These calculated values have been blurred a little, so none is exact

SiC (space group P63mc), 0 state of Pt_i, 4H by approximate r2SCAN => energy barrier for diffusion (excluding formation) (within the (0 0 1) plane) 0.99 eV
orthorhombic YF3, interstitial Ta in charge state +5 by approximate HSE06 (remark: The lowest form's or the saddle's largest moves, in the smaller cell and then in HSE06, add up to over 0.8 Å, so HSE06's value is less sure) => migration enthalpy (along [0 1 0]) 1.37 eV
Al2O3 (space group R-3c), interstitially diffusing Cu carrying total charge +1, corundum by approximate r2SCAN => rate-limiting migration barrier (within the (0 0 1) plane) 2.28 eV
anatase TiO2, Ta(i) [+5] by approximate HSE06 (remark: In r2SCAN a form with the displaced host atom further from the guest, or the host further rearranged, lies up to 0.3 eV below the lowest compact form) => kinetic barrier to long-range diffusion (in all three dimensions) 2.17 eV